Machine-learning estimates for materials that may not exist:

Calculations on monoclinic Bi<sub>2</sub>NaBaCs<sub>2</sub> (Pm, #6) with ML-r2SCAN+rVV10 yield a predicted slope of E<sub>g</sub> versus the natural logarithm of volume of -1.79 eV.

With ML-r²SCAN, we obtain for trigonal RhPd<sub>2</sub>In<sub>2</sub>Y<sub>2</sub>O (P3m1, #156) a predicted band gap with SOC of 0.00 eV.